Output of a DFT surrogate for known or invented materials

Task: estimate the ML-r2SCAN+rVV10 result for amorphous Al70La18Si12 oxide (remark: a learned potential made the glass).
Answer: density ρ 3.79 g/cc

Q: What does ML-r2SCAN+rVV10 give for Nb-S-Ge glass (6 at.% S and 3 at.% Ge, balance Nb) (remark: a learned potential made the glass)?
A: The density ρ is 8.07 g/cc.

Q: What does ML-r2SCAN+rVV10 give for Te-Si glass (18 at.% Si, balance Te) (remark: a learned potential made the glass)?
A: The density ρ is 5.01 g/cc.

Task: estimate the ML-r2SCAN meta-GGA result for amorphous Ta40Co50Ti10 (remark: a learned potential made the glass).
Answer: density ρ 12.62 g/cc

Task: estimate the ML-r2SCAN+rVV10 result for Hf-Si-Al-O glass (cation ratio Hf:Si:Al = 78:19:3) (remark: a learned potential made the glass).
Answer: density ρ 7.94 g/cc

Task: estimate the ML-r2SCAN+rVV10 result for amorphous W60Zr40 oxide (remark: a learned potential made the glass).
Answer: density ρ 5.51 g/cc

Q: What does ML-r2SCAN+rVV10 give for amorphous Hf40La32Zr28 oxide (remark: a learned potential made the glass)?
A: The density ρ is 7.24 g/cc.

Task: estimate the ML-r2SCAN+rVV10 result for Sr22.2B20.3Si4.7O33.7N19 glass (remark: a learned potential made the glass).
Answer: density ρ 3.63 g/cc

Q: What does ML-r2SCAN+rVV10 give for amorphous Ta61La22Nb17 oxide (remark: a learned potential made the glass)?
A: The density ρ is 6.87 g/cc.

Task: estimate the ML-r2SCAN+rVV10 result for yttrium aluminum zirconium oxide glass (Y0.38Al0.35Zr0.27O1.635) (remark: a learned potential made the glass).
Answer: density ρ 4.67 g/cc

Q: What does ML-r2SCAN+rVV10 give for germanium indium silicon oxide glass (Ge0.49In0.33Si0.18O1.835) (remark: a learned potential made the glass)?
A: The density ρ is 4.68 g/cc.

Q: What does ML-r2SCAN+rVV10 give for gallium tin tungsten indium oxide glass (Ga0.6Sn0.18W0.14In0.08O1.8) (remark: a learned potential made the glass)?
A: The density ρ is 5.90 g/cc.